Machine-learning estimates, not calculations

ML-HSE06 run on polar orthorhombic HfO2 (space group Pca21), As on Hf's site next to S on O's site finished: energy released by the reaction As_Hf(+1) + S_O(+4) → As_Hf–S_O(+5) = 0.97 eV
ML-predicted HSE06 run on 3C-SiC (space group F-43m), nearest-neighbour pair of substitutional Al on the Si site and Sc occupying one C site finished: binding energy in the neutral charge state = 1.97 eV